compound, space group, method, remark, result
K3BeF5, I4/mcm, ML-r2SCAN, -, static dielectric constant 6.24
"GaAsP (12.5% P)/In0.375Al0.0625Ga0.5625As0.625P0.375 heterostructure, pseudomorphic on In0.0625Ga0.9375As(001)", -, ML-HSE06 with spin–orbit coupling, this method failed a lab check, hole barrier from the first layer into the second 0.10 eV
NbSi2P4, P63/mmc, ML-r2SCAN, -, plasma frequency 2.45 eV
AcI2Br, Cmcm, ML-r2SCAN+rVV10, -, formation energy -1.99 eV/atom